Machine-learning estimates, not calculations

a CaAg (001)/palladium (100) stack was studied in ML-r²SCAN+rVV10, where its work of separation equals 3.33 J/m².
Within ML-r²SCAN+rVV10, a hafnium digermanide (021)/rhenium (0001) stack is found to have a work of separation of 3.53 J/m².
Pnnm OsP2(101) on Fm-3m Li2S(110) was studied in ML-r²SCAN+rVV10, where its work of separation equals 0.87 J/m².
yttrium (0001) in contact with lead fluoride (111) (fluorite type) was studied in ML-r²SCAN+rVV10 (remark: this method failed a lab check: a work of adhesion's change between two substrates), where its work of separation equals 2.69 J/m².
Within ML-r²SCAN+rVV10, Cd(0001) on V-ended V2AlC(0001) (211 MAX structure) (remark: this method has passed no lab check, and failed one on pairs that react) is found to have a work of separation of 2.63 J/m².
a holmium (0001)/TbZn (100) stack was studied in ML-r²SCAN+rVV10, where its work of separation equals 2.56 J/m².
a SrAgP (101̄2)/germanium selenide (100) stack was studied in ML-r²SCAN+rVV10, where its work of separation equals 0.87 J/m².
Within ML-r²SCAN+rVV10, a CoSn (101̄0)/cesium lead chloride (100) stack (remark: this method failed a lab check: work of separation) is found to have a work of separation of 1.02 J/m².